Machine-learning estimates, not calculations

At the surrogate r2SCAN+rVV10 level, ScRh3(111) [Pm-3m] covered by holmium monosulfide (100) [Fm-3m] shows a work of separation of 2.47 J/m².
At the surrogate r2SCAN+rVV10 level, LiPd(0001) [P-6m2] covered by niobium diantimonide (001) [C2/m] shows a work of separation of 2.89 J/m².
At the surrogate r2SCAN+rVV10 level, Sr3BiN(100) [Pm-3m] covered by Sr3SnO(100) [Pm-3m] (remark: this method failed a lab check: work of separation) shows a work of separation of 1.09 J/m².
At the surrogate r2SCAN+rVV10 level, I4/mcm Co2B(211) on Fm-3m SrO(100) (remark: this method failed a lab check: work of separation) shows a work of separation of 1 J/m².
According to surrogate r2SCAN+rVV10, LaZn(111) [Pm-3m] covered by Pt3Te4(0001) [R-3m] has a work of separation of 1.54 J/m².
At the surrogate r2SCAN+rVV10 level, Pm-3m YbIn(100) on Im-3m Cs(100) shows a work of separation of 0.89 J/m².
According to surrogate r2SCAN+rVV10, Im-3m Cr(110) on Pbam PbZrO3(100) (remark: this method failed a lab check: work of separation) has a work of separation of 1.02 J/m².
According to surrogate r2SCAN+rVV10, titanium carbide (100) [Fm-3m] covered by iron(II,III) oxide (111) [Fd-3m] has a work of separation of 2.82 J/m².
At the surrogate r2SCAN+rVV10 level, LaMg3(110) [Fm-3m] covered by TiAlN2(001) [P4/mmm] [rock salt (100)] shows a work of separation of 1.7 J/m².
At the surrogate r2SCAN+rVV10 level, diiridium phosphide (100) [Fm-3m] covered by LaRh(111) [Cmcm] shows a work of separation of 3.79 J/m².
According to surrogate r2SCAN+rVV10, rhodium(111) bonded to α-MoB-type tungsten monoboride (112) (remark: this method has passed no lab check, and failed one on pairs that react) has a work of separation of 4.76 J/m².
At the surrogate r2SCAN+rVV10 level, MgB9N(10-11) [R-3m] covered by Ta2GaC(0001) [P63/mmc] (remark: this method failed a lab check: work of separation) shows a work of separation of 4.38 J/m².
According to surrogate r2SCAN+rVV10, potassium magnesium fluoride (110) [Pm-3m] covered by aluminum titanate (010) [Cmcm] has a work of separation of 1.2 J/m².
According to surrogate r2SCAN+rVV10, titanium dioxide (100) [P42/mnm] covered by magnesium antimonate (001) [P42/mnm] has a work of separation of 0.97 J/m².
According to surrogate r2SCAN+rVV10, V2GaC(10-10) [P63/mmc] covered by iron platinum (001) [P4/mmm] has a work of separation of 3.11 J/m².
According to surrogate r2SCAN+rVV10, cadmium selenide (110) [F-43m] covered by ruthenium disulfide (100) [Pa-3] has a work of separation of 0.5 J/m².
At the surrogate r2SCAN+rVV10 level, tungsten disilicide (001) [I4/mmm] covered by tantalum hemicarbide (0001) [P-3m1] shows a work of separation of 4.88 J/m².
According to surrogate r2SCAN+rVV10, P63/mmc Ru(10-10) on I4/m Hf5Te4(110) has a work of separation of 2.75 J/m².
According to surrogate r2SCAN+rVV10, titanium monoboride (001) [Pnma] covered by Sb2Te(0001) [P-3m1] has a work of separation of 1.96 J/m².
According to surrogate r2SCAN+rVV10, Pm-3m CoAl(110) on P-3m1 CaI2(0001) (remark: this method failed a lab check: work of separation) has a work of separation of 0.19 J/m².
At the surrogate r2SCAN+rVV10 level, P-6m2 MoP(0001) on P63/mmc Li3P(0001) (remark: this method failed a lab check: work of separation) shows a work of separation of 1.87 J/m².
At the surrogate r2SCAN+rVV10 level, R-3m KYS2(10-14) on P63mc BeO(10-10) shows a work of separation of 1.06 J/m².
According to surrogate r2SCAN+rVV10, SrSn2As2(0001) [R-3m] covered by hafnium(10-11) [P63/mmc] has a work of separation of 1.71 J/m².
According to surrogate r2SCAN+rVV10, Pt3Si(10-1) [C2/m] covered by zirconium(0001) [P63/mmc] has a work of separation of 4.95 J/m².